Machine-learning estimates, not calculations

Compound & Space group & System & Functional & Remark & Result \\
\hline
rutile TiO2 & P42/mnm & Ga on Ti's site next to interstitial Ni & ML-estimated HSE & shallow levels aren't counted & (0/−) thermodynamic transition level above the valence band edge 2.82 eV \\
monoclinic HfO2 & P21/c & interstitial Ni next to interstitial O & ML-HSE & shallow levels aren't counted & (−/2−) thermodynamic transition level above the valence band edge 3.76 eV \\
diamond cubic silicon & Fd$\bar{3}$m, No. 227 & defect pair of a substitutional Zr dopant and the Be interstitial & surrogate HSE & shallow levels aren't counted & (2+/0) thermodynamic transition level above the valence band edge 0.52 eV \\
monoclinic zirconia & P2$_1$/c, No. 14 & defect pair of Hf on the Zr site and W on the Zr site & ML-estimated HSE & shallow levels aren't counted & (2+/+) thermodynamic transition level above the valence band edge 2.94 eV \\
alpha-quartz SiO2 & P3221 & interstitial Na next to interstitial Na & ML-predicted HSE & shallow levels aren't counted & (2+/0) thermodynamic transition level above the valence band edge 5.13 eV \\
wurtzite gallium nitride & - & defect pair of interstitial Ga and the Li interstitial & ML-HSE & shallow levels aren't counted & (2+/0) thermodynamic transition level above the valence band edge 2.95 eV \\
wurtzite zinc oxide & - & defect pair of Ge on the Zn site and the H interstitial & ML-HSE & shallow levels aren't counted & (3+/+) thermodynamic transition level above the valence band edge 1.65 eV \\
β-silicon nitride & - & defect pair of Mg on the Si site and Sr on the Si site & ML-predicted HSE & shallow levels aren't counted & (2−/3−) thermodynamic transition level above the valence band edge 2.79 eV \\